Machine-learned estimates follow: all values approximate what the named method would give, and none is a calculation or measurement. Some random noise has been added.

For a system consisting of yttrium replacing silicon adjacent to lanthanum replacing germanium in zinc-blende SiGe (an ordered alloy), the ML-predicted hybrid DFT (HSE06) binding energy of the complex (neutral defects, positive = bound) is 2.26 eV.
Based on ML-predicted hybrid DFT (HSE06), the binding energy (positive if they attract) (between neutral defects) for the complex formed by the Zn interstitial and Ta at the Si position in zinc-blende SiGe (long-range-ordered alloy) is estimated at 3.12 eV.
What does ML-predicted hybrid DFT (HSE06) give for the sequential binding energy (energy with which the preformed neutral cluster holds one further neutral interstitial) of an extra sulfur atom between lattice sites trapped by a dopant-vacancy complex of composition Al2V in diamond-cubic Ge (Fd-3m)? about 4.8 eV.
When the vacancy–W complex (V_Si–W_i) in Si is treated with ML-predicted hybrid DFT (HSE06), the pairing energy for neutral defects (> 0 is attractive) is 3.0 eV.
ML-predicted hybrid DFT (HSE06) predicts the complex binding energy (positive means attraction) for neutral defects for a complex of chromium in an interstitial position and ruthenium in an interstitial position in zinc-blende Si0.5Ge0.5 (ordered alloy structure) to be 1.2 eV.
In the case of the dopant-decorated vacancy Sb3PV in α-germanium (remark: all defects neutral), the overall binding energy from ML-predicted hybrid DFT (HSE06) is 6.0 eV.
At the ML-predicted hybrid DFT (HSE06) level, the interstitial binding energy (relative to the existing neutral cluster and a distant neutral interstitial, positive if bound) for a single chromium interstitial bound to a complex of one vacancy and two Be on adjoining lattice sites in Ge is 2.2 eV.
The predicted E_bind (> 0 is attractive) for neutral pair from neutral constituents for Mg on Si's site next to vanadium on Ge's site in zinc-blende SiGe (F-43m, an ordered alloy), using ML-predicted hybrid DFT (HSE06), is 1.72 eV.
With ML-predicted hybrid DFT (HSE06), the total neutral-cluster binding energy for the vacancy-dopant cluster Zn3CV in diamond-cubic Ge (Fd-3m) is about 2.64 eV.
The short answer is that the ML-predicted hybrid DFT (HSE06) binding energy (positive if they attract) (between neutral defects) for a defect pair of the hydrogen interstitial and substitutional gold on the silicon site in zinc-blende Si0.5Ge0.5 (F-43m, compositionally ordered alloy) is 1.4 eV.
With ML-predicted hybrid DFT (HSE06), the binding energy (positive if they attract) (between neutral defects) for an Ag interstitial defect next to a vanadium interstitial defect in zinc-blende SiGe (F-43m, long-range-ordered alloy) is about 0.6 eV.
Note on the (Cr_Ge + Sᵢ) complex in germanium (Ge): binding energy (positive if they attract) (between neutral defects) with ML-predicted hybrid DFT (HSE06) is 1.23 eV.
Q: What is the ML-predicted hybrid DFT (HSE06) incremental binding energy (separate cluster and interstitial minus the combined complex, all neutral) for elemental silicon (Si) containing an extra tantalum atom between lattice sites attached to a complex of one vacancy and four Mg on adjoining lattice sites? A: 2.4 eV.
Here the pair binding energy for neutral pair from neutral constituents (energy cost of separating the pair) for Bi on Si's site next to F on Si's site in zinc-blende SiGe (F-43m, an ordered alloy) is given by ML-predicted hybrid DFT (HSE06) as about 1.0 eV.
For a phosphorus-for-germanium substitution adjacent to a scandium-for-silicon substitution in zinc blende SiGe (an ordered alloy), the pair binding energy (neutral pair from neutral constituents, energy cost of separating the pair) expected from ML-predicted hybrid DFT (HSE06) is about 2.06 eV.
Next is the Mo(Si)–Scᵢ complex in Si, where ML-predicted hybrid DFT (HSE06) puts the complex binding energy (> 0 is attractive) for neutral defects at 2.1 eV.
The binding energy (positive if they attract) (between neutral defects) that ML-predicted hybrid DFT (HSE06) assigns to Au on Si's site next to interstitial H in zinc-blende SiGe (F-43m, an ordered alloy) is 1.2 eV.
Density functional theory with ML-predicted hybrid DFT (HSE06) puts the E_bind (positive if bound) for neutral defects for Bi on Ge's site next to interstitial B in zinc-blende SiGe (F-43m, an ordered alloy) at 0.5 eV.
